Please note that all values here are machine-learned estimates of the indicated method's results, not actual calculations or measurements. Some random noise has been added.

The defect-defect binding energy that estimated HSE06 assigns to the first-neighbour pair formed by a single Ag interstitial and Y occupying one Si site in SiGe, ordered as zinc blende (the real alloy is random) (remark: all defects neutral) is 2.47 eV.
The estimated HSE06 functional places the binding energy (neutral pair relative to its separate neutral parts, positive if bound) for a complex of Sc on the Si sublattice and a single Au interstitial at nearest-neighbour separation in silicon at about 2.7 eV.
Estimated HSE06 puts the neutral-interstitial binding energy for Mo at an interstitial site added to a vacancy whose nearest neighbours include two Mg in silicon at 1.99 eV.
Note that the estimated HSE06 binding energy (separated minus paired, all defects neutral) for a single Cl atom replacing Ge and the Si-on-Ge substitution in adjacent positions in the germanium lattice is 0.4 eV.
What does estimated HSE06 give for the overall cluster binding energy (all species neutral, positive when more stable than the fully separated parts) of the B2Te2V complex in Si? about 7.33 eV.
The estimated HSE06 result for the binding energy (neutral pair relative to its separate neutral parts, positive if bound) of a defect pair in SiGe, ordered as zinc blende (the real alloy is random) with As substituting for Si next to the Ba-on-Ge substitution is 1.9 eV.
In the case of a single Cl interstitial as a nearest neighbour of Mn substituting for Ge in germanium, the neutral-pair binding energy from estimated HSE06 is 1.15 eV.
